According to ML-r2SCAN+rVV10, C$_{11}$Br$_{17}$CdCl$_{2}$N$_{3}$ (P$\bar{1}$, triclinic) has a hole mass of 6.3 mₑ. At the ML-r2SCAN+U level, Cs2LiCoO4 (Fddd) shows a hole mass of 12.5 mₑ. According to ML-DFT-r2SCAN, AlInZn$_{3}$N$_{4}$ (P2$_{1}$/c, monoclinic) has a hole mass of 1.18 mₑ. At the ML-r2SCAN+rVV10 level, Cr$_{2}$CaSe$_{4}$ (P2/m, monoclinic) shows a hole mass of 0.89 mₑ. According to ML-r2SCAN+U, VCu$_{3}$Tl$_{2}$F$_{12}$ (C2/m, monoclinic) has a hole mass of 9.4 mₑ. At the ML-DFT-r2SCAN level, Pd$_{2}$YF$_{11}$ (I4/mcm, tetragonal) shows a hole mass of 6.0 mₑ. At the ML-r2SCAN+rVV10 level, YbCa$_{2}$SbBr$_{3}$ (P4/mmm, tetragonal) shows a hole mass of 24.0 mₑ. At the ML-r2SCAN+rVV10 level, ZnAg$_{2}$SiS$_{4}$ (Pc, monoclinic) shows a hole mass of 1.54 mₑ. According to ML-r2SCAN+rVV10, Li2CeYCl8 (P-1) has a hole mass of 48 mₑ. At the ML-DFT-r2SCAN level, PbCoZnMgBr$_{8}$ (Amm2, orthorhombic) shows a hole mass of 1.99 mₑ. At the ML-r2SCAN+U level, Mn$_{3}$Cu$_{2}$O$_{8}$ (Pmn2$_{1}$, orthorhombic) shows a hole mass of 5.4 mₑ. According to ML-r2SCAN+U, MoSn$_{3}$P$_{6}$O$_{24}$ (R3, rhombohedral) has a hole mass of 15.8 mₑ. At the ML-r2SCAN+rVV10 level, C$_{16}$H$_{12}$Cd$_{3}$N$_{2}$O$_{16}$ (P$\bar{1}$, triclinic) shows a hole mass of 9.9 mₑ. According to ML-r2SCAN+U, Ca2MnMoO6 (P-1) has a hole mass of 4.5 mₑ. At the ML-DFT-r2SCAN level, LuSc$_{2}$TeRuO$_{9}$ (P1, triclinic) shows a hole mass of 12.0 mₑ. At the ML-r2SCAN+rVV10 level, C13H11FO3 (P21) shows a hole mass of 9.8 mₑ.